## amorphous ZnO-In2O3-Al2O3 (molar ratio 67.5:27.2:5.3)
ML-r2SCAN meta-GGA results
remark: a learned potential made the glass
zero-frequency dielectric constant: 13.9